ML-r2SCAN+rVV10 gives amorphous Hf21.1La8.2Al6.4O64.2 (remark: a learned potential made the glass) a ρ of 7.73 g cm⁻³.
ML-r2SCAN+rVV10 predicts that amorphous Hf19.1Ta8.6Zr4.1O68.1 (remark: a learned potential made the glass) has a ρ of 8.58 g cm⁻³.
ML-r2SCAN+rVV10 gives amorphous Sn39Zn23Zr20In18 oxide (remark: a learned potential made the glass) a ρ of 6.23 g cm⁻³.
ML-r2SCAN+rVV10 gives amorphous Zr17.4Ba15.8Si5.4O61.4 (remark: a learned potential made the glass) a ρ of 4.99 g cm⁻³.
ML-r2SCAN+rVV10 gives amorphous Hf28.7Ba14.1O28.6N28.6 (remark: a learned potential made the glass) a ρ of 7.94 g cm⁻³.
ML-r2SCAN+rVV10 predicts that amorphous gallium-tellurium-selenium (37 at.% Ga, 27 at.% Te and 36 at.% Se) (remark: a learned potential made the glass) has a ρ of 5.01 g cm⁻³.
ML-DFT (r2SCAN) predicts that amorphous iron-tantalum-silicon-tellurium (62 at.% Fe, 18 at.% Ta, 5 at.% Si and 15 at.% Te) (remark: a learned potential made the glass) has a ρ of 9.46 g cm⁻³.
ML-r2SCAN+rVV10 gives amorphous Y27.3Zr7.2Ge3.4O62.1 (remark: a learned potential made the glass) a ρ of 5.18 g cm⁻³.
ML-r2SCAN+rVV10 predicts that amorphous Sb89Hf11 oxide (remark: a learned potential made the glass) has a ρ of 6.03 g cm⁻³.
ML-r2SCAN+rVV10 predicts that amorphous In13Si12.3Sn4.8W4.1O65.9 (remark: a learned potential made the glass) has a ρ of 5.17 g cm⁻³.
ML-r2SCAN+rVV10 predicts that amorphous Al69Mg31 oxynitride with 40% N (remark: a learned potential made the glass) has a ρ of 2.97 g cm⁻³.
ML-r2SCAN+rVV10 gives amorphous Zr20.6Lu17.6O50N11.7 (remark: a learned potential made the glass) a ρ of 7.29 g cm⁻³.